Machine-learning estimates, not calculations

formula & space group & system & theory & result \\
\hline
theta-alumina & - & pair made of Ga on the Al site and the Cu interstitial & surrogate HSE06 & binding energy (positive if they attract) (Ga_Al(0) + Cu_i(+1) → Ga_Al–Cu_i(+1)) 0.03 eV \\
diamond cubic silicon & Fd-3m, cubic & pair made of a substitutional Ge dopant and the Mn interstitial & surrogate HSE06 & binding energy (positive if they attract) (Ge_Si(0) + Mn_i(+2) → Ge_Si–Mn_i(+2)) -0.01 eV \\
monoclinic hafnium oxide & - & pair made of K on the Hf site and Y on the Hf site & estimated HSE06 & binding energy (positive if they attract) (Fermi level at the host's own trapped hole's level) 0.29 eV \\
3C-SiC & F-43m & Mo on Si's site next to S on Si's site & estimated HSE06 & binding energy (positive if they attract) (Mo_Si(0) + S_Si(+1) → Mo_Si–S_Si(+1)) 0.52 eV \\
IGZO & P2/m, monoclinic & pair made of Ge on the Ga site and Sn on the In site, ordered alloy phase & ML-estimated HSE06 & binding energy (positive if they attract) (between neutral defects) -0.36 eV \\
molybdenite (molybdenum disulfide) & P6₃/mmc, hexagonal & pair made of Cl on the S site and F on the S site & estimated HSE06 & binding energy (positive if they attract) (between neutral defects) 0.49 eV \\
HfZrO4 & Pc & Sr on Zr's site next to a vacancy of Hf, an ordered alloy & estimated HSE06 & binding energy (positive if they attract) (Sr_Zr(-2) + v_Hf(-2) → Sr_Zr–v_Hf(-4)) 0.54 eV \\
A-type lanthanum oxide & - & pair made of F on the O site and K on the La site & ML-HSE06 & binding energy (positive if they attract) (F_O(-1) + K_La(-2) → F_O–K_La(-3)) 0.24 eV \\
Cu2O & Pn-3m & Sn on Cu's site next to Te on O's site & ML-HSE06 & binding energy (positive if they attract) (Sn_Cu(+1) + Te_O(0) → Sn_Cu–Te_O(+1)) 0.05 eV \\
α-quartz silica & - & pair made of Al on the Si site and Cd on the Si site & ML-estimated HSE06 & binding energy (positive if they attract) (Al_Si(-1) + Cd_Si(-1) → Al_Si–Cd_Si(-2)) -0.36 eV \\
ZB gallium arsenide & - & pair made of B on the Ga site and Zr on the Ga site & ML-estimated HSE06 & binding energy (positive if they attract) (Fermi level at mid-gap) 0.03 eV \\
monoclinic ZrO2 & P21/c & Cd on Zr's site next to Cl on O's site & ML-estimated HSE06 & binding energy (positive if they attract) (between neutral defects) 4.97 eV \\